Calculated results with some random noise added

Calculations on Ti on the Hf sublattice immediately neighbouring the N-on-O substitution in monoclinic HfO2 with approximate HSE06 (remark: the host may rearrange around N_O–Ti_Hf(+5); the host may rearrange around N_O(+6); N_O(+6) may not be converged) yield a Fermi-level-dependent binding energy at the host's own trapped hole's level of 0.54 eV.